# Surrogate-model predictions for known or invented materials

Compound & Symmetry & Theory & Remark & Result \\
\hline
amorphous Ti57Mg40Ta3 oxide & - & ML-r²SCAN+rVV10 & a learned potential made the glass & volumetric mass density 3.87 g/cm3 \\
TiV$_7$Sb$_7$Ru$_7$ & Cm & ML-DFT (r2SCAN) & - & plasma frequency 1.31 eV \\